Estimated by a model fitted to DFT

We ran estimated r2SCAN on the interstitial Na atom with charge +1 in GaP (F-43m) (zinc-blende) and found that its energy barrier for diffusion (excluding formation) is 1.03 eV.

We ran ML-r2SCAN on Zr_C + V_C complex in charge state +1 in diamond and found that its rate-limiting migration barrier is 9.36 eV.